Estimates from a network trained on simulations for materials that may not exist.

KLiInF5 in C2/c; ML-HSE; electronic dielectric constant: 1.93
MgH2Te2 in R3; ML-r²SCAN; r2SCAN-calculated ε_inf: 4.97
MoO2(TeO3) in Cc; ML-r2SCANh; electronic dielectric constant: 4.70
RbZn2AlTe4 in C222_1; ML-r²SCAN; r2SCAN-calculated ε_inf: 6.43
Cs5Rb5Si2As6 in P1; ML-HSEsol; electronic dielectric constant: 5.27
SrSc2O4·H2O in P-1; ML-HSE; electronic dielectric constant: 3.38
sodium antimonate (NaSbO3) in I4_1; ML-HSE; electronic dielectric constant: 2.93
LaGdCuPtO6 in P2_1; ML-HSE; electronic dielectric constant: 5.53
Sr2B2TeMo2O14 in P6_3/mmc; ML-r²SCAN; electronic dielectric constant: 3.40
CaPt(AsO4)2 in C2/m; ML-r²SCAN; r2SCAN-calculated ε_inf: 4.01
Na3Si2CSe3N3 in P-3m1; ML-HSE; electronic dielectric constant: 3.74
RbCuThSe3 in Cmcm; ML-HSE; electronic dielectric constant: 5.42
BaZn2CrN4 in I-42m; ML-HSE; electronic dielectric constant: 7.04
barium metavanadate (BaV2O6) in P-42m; ML-HSE; electronic dielectric constant: 3.45
Sc2GeO5 in I4_1/amd; ML-HSE; electronic dielectric constant: 3.56
Ba3Lu4O9 in R32; ML-r2SCAN0; electronic dielectric constant: 3.58